Source of all values: a machine-learned model estimating the named method's output, not calculations or measurements. Some random noise has been added.

Question: For an overlayer of Ru(0001) on Zr-terminated ZrB2(0001) with hydrogen at an areal density of 11.5 nm^-2 at the buried interface (remark: not checked against measurements), what is the film-substrate work of separation (including relaxation, with the impurity remaining on the surface where it is more stable) in surrogate r2SCAN? Answer: 2.1 J m-2.
Within the surrogate r2SCAN approximation, the minimum segregation energy (interface minus semiconductor interior, at the most favourable site) for an interstitial lithium atom located at the Si(001)/HfNi2Si2 boundary (remark: an idealized interface) takes the value -1.00 eV.
Turning to Si containing an extra lithium atom between lattice sites attached to the dopant-decorated vacancy N2V, the surrogate HSE06 interstitial detachment energy (cost of moving the added interstitial far from the cluster, all species neutral) amounts to 1.83 eV.
For reference, the surrogate HSE06 binding energy of the complex (neutral pair from neutral constituents, isolated defects minus complex) for Cl on Si's site next to interstitial Cr in diamond cubic Si (Fd-3m) is about 1.73 eV.
For the S_Se substitutional defect and substitutional tellurium on the Se site on neighbouring sites in 1L MoSe2, the surrogate HSE06 pair binding strength (energy by which the neutral pair lies below its separate neutral constituents) is 0.5 eV.
The E_bind (positive means attraction) for neutral pair from neutral constituents obtained with surrogate HSE06 for interstitial Au next to interstitial Zr in zinc-blende SiGe (F-43m, an ordered alloy) is 1.6 eV.
If you need the interface segregation energy (referenced to the dopant inside the semiconductor, negative if the best interface site attracts it) for an interstitial zirconium atom at the junction of NbIr and Si(110) (remark: an idealized interface), surrogate r2SCAN gives about -3.2 eV.
Surrogate HSE06 Eb for neutral defects (energy cost of separating the pair) for Sb on Si's site next to interstitial H in zinc-blende SiGe (F-43m, an ordered alloy): about 0.29 eV.
According to surrogate r2SCAN, the interfacial segregation energy (energy at the preferred interface site, taking the semiconductor interior as zero) for substitutional tellurium at the interface that Ge(001) forms with Sn (remark: an idealized interface) equals -1.84 eV.
[surrogate HSE06] The binding energy (neutral pair from neutral constituents, energy cost of separating the pair) for an Au–Cu defect pair (Au_{i}–Cu_{i}) in θ-aluminum oxide (No. 12) is 2.3 eV.
Q: What is the surrogate r²SCAN+rVV10 work of separation (relaxed, with the impurity staying on whichever surface gives the lower energy) for the Os(0001)/MoN(10-10) interface with an amount of oxygen equivalent to 0.45 ML (remark: this method has passed no lab check, and failed one on pairs that react)? A: 1.53 J m-2.
With the surrogate HSE06 functional, the sequential binding energy (energy with which the preformed neutral cluster holds one further neutral interstitial) for an interstitial zinc atom attached to a vacancy with three N on neighbouring lattice sites in germanium (Ge) works out to 2.85 eV.
The surrogate r2SCAN prediction for the dopant segregation energy (best interface site relative to the semiconductor interior, negative if the interface is preferred) of one tin atom in place of a host Si atom at the interface of SiGe(110) with an overlayer of Mo (remark: an idealized interface) is about -0.14 eV.
At the surrogate r2SCAN level, the film-substrate work of separation (including relaxation, with the impurity remaining on the surface where it is more stable) for Tl(0001) bonded to LiTaO3(10-10) with 1.2e15 fluorine atoms per square centimetre in between (remark: not checked against measurements) is about 0.56 J m-2.
The surrogate r²SCAN+rVV10 interfacial work of separation (both surfaces relaxed, impurity retained by the one that binds it more strongly) for Mo(110) bonded to LiF(001) with 7.9e14 nitrogen atoms per square centimetre in between (remark: this method failed a lab check: a work of adhesion's change between two substrates) is 0.38 J m-2.
The short answer is that the surrogate HSE06 binding energy E<sub>b</sub> for neutral pair from neutral constituents (positive means attraction) for a pair made of a N atom occupying a Ge lattice site and a Na atom occupying a Si lattice site in zinc-blende SiGe (F-43m, No. 216, an ordered alloy) is about 3.5 eV.
Entry for C on Ge's site next to interstitial Zn in diamond-cubic Ge (Fd-3m): surrogate HSE06 pair binding energy for neutral defects (positive = bound) = about 0.8 eV.
According to surrogate HSE06, the pairing energy (neutral pair from neutral constituents, positive = bound) for a pair made of S on the O site and a vacancy on the La sublattice in hexagonal La2O3 (P-3m1) equals about 0.04 eV.
